ML-DFT-r2SCAN predicts that CaRhZn3 (Cmmm) has an energy of the lowest-lying plasmon of 11.9 eV.

ML-DFT-r2SCAN predicts that tetragonal Ca21GaCo3Ir14 (P4/mbm, No. 127) has an energy of the lowest-lying plasmon of 10.5 eV.

ML-DFT-r2SCAN predicts that orthorhombic CaLa2Ni4As4 (Pmmm, No. 47) has an energy of the lowest-lying plasmon of 14.9 eV.

ML-DFT-r2SCAN gives hexagonal LaY5Al2Ni3Ag3 (P-6, No. 174) an energy of the lowest-lying plasmon of 12.4 eV.

ML-DFT-r2SCAN predicts that trigonal Ti2MnAl (P-3m1, No. 164) has an energy of the lowest-lying plasmon of 16.8 eV.

ML-DFT-r2SCAN gives monoclinic BaCo2 (C2/m, No. 12) an energy of the lowest-lying plasmon of 8.5 eV.

ML-r2SCAN+rVV10 gives rhombohedral PtGaTe3 (R-3m, No. 166) an energy of the lowest-lying plasmon of 17.5 eV.

ML-DFT-r2SCAN gives rhombohedral CaLa3Cu8 (R3m, No. 160) an energy of the lowest-lying plasmon of 11.7 eV.

ML-DFT-r2SCAN gives tetragonal HfCr2InB (P4/mmm, No. 123) an energy of the lowest-lying plasmon of 15.6 eV.

ML-DFT-r2SCAN predicts that tetragonal Sb2AuZn3In4 (P-4m2, No. 115) has an energy of the lowest-lying plasmon of 12.0 eV.

ML-DFT-r2SCAN gives ZrZn11In (C2/m) an energy of the lowest-lying plasmon of 12.8 eV.

ML-DFT-r2SCAN predicts that tetragonal Ta4Pd8C (P4bm, No. 100) has an energy of the lowest-lying plasmon of 11.8 eV.